Estimated by a model fitted to DFT

Cl replacing O complexed with a Cr interstitial (Cl$_{O}$–Cr$_{i}$) in anatase titanium(IV) oxide [I4$_{1}$/amd] was studied in ML-predicted HSE06 hybrid DFT (remark: shallow levels aren't counted), where its charge-state transition level (5+/4+) referenced to the VBM equals 1.46 eV.
Within estimated HSE06 hybrid DFT, Si replacing In complexed with a Fe interstitial (Si$_{In}$–Fe$_{i}$) in cubic indium sesquioxide (remark: shallow levels aren't counted) is found to have a charge-state transition level (2+/+) referenced to the VBM of 2.32 eV.
Cr replacing C complexed with O replacing C (CrC–OC) in 4H-carborundum was studied in ML-estimated HSE06 hybrid DFT (remark: shallow levels aren't counted), where its charge-state transition level (2+/+) referenced to the VBM equals 1.77 eV.
Within surrogate HSE06 hybrid DFT, W replacing Al complexed with Zn replacing Al (WAl–ZnAl) in α-aluminium oxide (remark: shallow levels aren't counted) is found to have a charge-state transition level (+/0) referenced to the VBM of 3.89 eV.
Ag on Mo's site next to Si on S's site in 2H-MoS2 [P63/mmc] was studied in ML-estimated HSE06 hybrid DFT (remark: shallow levels aren't counted), where its charge-state transition level (−/2−) referenced to the VBM equals 1.04 eV.
Within ML-predicted HSE06 hybrid DFT, P on a lattice site complexed with a Co interstitial (P$_{Si}$–Co$_{i}$) in elemental silicon-I (remark: shallow levels aren't counted) is found to have a charge-state transition level (2+/+) referenced to the VBM of 0.6 eV.
Mg replacing Hf complexed with a Ni interstitial (Mg$_{Hf}$–Ni$_{i}$) in o-hafnium dioxide [Pca2$_{1}$] was studied in surrogate HSE06 hybrid DFT (remark: shallow levels aren't counted), where its charge-state transition level (3+/2+) referenced to the VBM equals 0.51 eV.
Within surrogate HSE06 hybrid DFT, Al replacing Si complexed with S replacing Si (AlSi–SSi) in zinc-blende SiGe (alloy in an ordered configuration) (remark: shallow levels aren't counted) is found to have a charge-state transition level (+/0) referenced to the VBM of 0.71 eV.
Ge replacing Zr complexed with Ta replacing Hf (GeZr–TaHf) in monoclinic hafnium zirconate [Pc] (alloy in an ordered configuration) was studied in ML-HSE06 hybrid DFT (remark: shallow levels aren't counted), where its charge-state transition level (2+/+) referenced to the VBM equals 0.53 eV.
Ag on Al's site next to interstitial vanadium (V, which isn't a vacancy) in zinc-blende AlAs [F-43m] was studied in ML-estimated HSE06 hybrid DFT (remark: shallow levels aren't counted), where its charge-state transition level (+/0) referenced to the VBM equals 0.54 eV.
Li on Zn's site next to Ti on Ga's site in InGaZnO4 [P2/m] (an ordered alloy) was studied in surrogate HSE06 hybrid DFT (remark: shallow levels aren't counted), where its charge-state transition level (+/0) referenced to the VBM equals 0.2 eV.
Within estimated HSE06 hybrid DFT, C replacing W complexed with Na replacing W (CW–NaW) in 2H-tungsten(IV) sulfide [P6$_{3}$/mmc] (remark: shallow levels aren't counted) is found to have a charge-state transition level (−/2−) referenced to the VBM of 0.8 eV.